Estimated by a model fitted to DFT

Within ML-estimated r2SCAN+rVV10, silver (110) (Fm-3m) deposited on tantalum diarsenide (20-1) (C2/m) is found to have a separation work of 1.79 J m-2. Within ML-estimated r2SCAN+rVV10, HfSiS (001) (P4/nmm) deposited on copper (110) (Fm-3m) is found to have a separation work of 1.36 J m-2. R-3m LiPb(11-20) on Pnma Ni2Si(001) was studied in ML-estimated r2SCAN+rVV10, where its separation work equals 2.17 J m-2. Within ML-estimated r2SCAN+rVV10, P63/mmc Be(0001) on P63/mmc TiSe(10-10) is found to have a separation work of 1.19 J m-2. Within ML-estimated r2SCAN+rVV10, alumina (01-12) (R-3c) deposited on zinc tungstate (010) (P2/c) is found to have a separation work of 1.71 J m-2. MgAu (110) (Pm-3m) deposited on YPt2 (110) (Fd-3m) was studied in ML-estimated r2SCAN+rVV10, where its separation work equals 2.34 J m-2. Within ML-estimated r2SCAN+rVV10, Bi2GeO5 (110) (Cmc2_1) deposited on strontium carbonate (100) (Pnma) is found to have a separation work of 0.77 J m-2. ZrMo2 (110) (Fd-3m) deposited on cadmium selenide (110) (F-43m) was studied in ML-estimated r2SCAN+rVV10 (remark: this method failed a lab check: work of separation), where its separation work equals 2.26 J m-2. Within ML-estimated r2SCAN+rVV10, cesium lead bromide (100) (Pm-3m) deposited on lead zirconate (001) (Pbam) is found to have a separation work of 1.02 J m-2. Within ML-estimated r2SCAN+rVV10, ScPt3 (100) (Pm-3m) deposited on iron disulfide (100) (Pa-3) (remark: this method failed a lab check: work of separation) is found to have a separation work of 2.37 J m-2. Within ML-estimated r2SCAN+rVV10, Pa-3 PtAs2(100) on Pnnm RuP2(101) is found to have a separation work of 3.03 J m-2. Within ML-estimated r2SCAN+rVV10, chromium (100) (Im-3m) deposited on lithium (110) (Im-3m) is found to have a separation work of 1.89 J m-2.